1. SrPd2Ga3 in P6/mmm, one gallium and one palladium atom with their lattice sites swapped, charge: 0: ML-DFT-r2SCAN antisite pair formation energy (nearby sites) 0.7 eV
2. ZnSiO3 in Pbca, Zn and Si on each other's sites, charge: 0: ML-DFT-r2SCAN antisite pair formation energy (nearby sites) 2.9 eV
3. AgY2S4 in Fd-3m, one silver and one yttrium atom with their lattice sites swapped, charge: 0: ML-DFT-r2SCAN antisite pair formation energy (nearby sites) 1.0 eV
4. As2S3 in P21/m, one arsenic and one sulfur atom with their lattice sites swapped, charge: 0: ML-r²SCAN+rVV10 antisite pair formation energy (nearby sites) 1.6 eV
5. Ca2Bi2Pt7 in Imma, Bi and Ca on each other's sites, charge: 0: ML-DFT-r2SCAN antisite pair formation energy (nearby sites) 0.7 eV
6. LiCd3 in P63/mmc, Cd and Li on each other's sites, charge: 0: ML-DFT-r2SCAN antisite pair formation energy (nearby sites) 0.5 eV
7. LiCo2S4 in Fd-3m, one lithium and one cobalt atom with their lattice sites swapped, charge: 0: ML-DFT-r2SCAN antisite pair formation energy (nearby sites) 1.2 eV
8. C15H12Br2O in Cc, one carbon and one bromine atom with their lattice sites swapped, charge: 0: ML-DFT-r2SCAN antisite pair formation energy (nearby sites) 3.0 eV
9. Ga2S3 in Cc, Ga and S on each other's sites, charge: 0: ML-DFT-r2SCAN antisite pair formation energy (nearby sites) 4.4 eV
10. CrCo3 in Pm-3m, Cr and Co on each other's sites, charge: 0: ML-DFT-r2SCAN antisite pair formation energy (nearby sites) 0.4 eV
11. Nb6GaC4 in Cmcm, one carbon and one niobium atom with their lattice sites swapped, charge: 0: ML-DFT-r2SCAN antisite pair formation energy (nearby sites) 10.7 eV
12. Ta5Si in Cmmm, Si and Ta on each other's sites, charge: 0: ML-DFT-r2SCAN antisite pair formation energy (nearby sites) 0.6 eV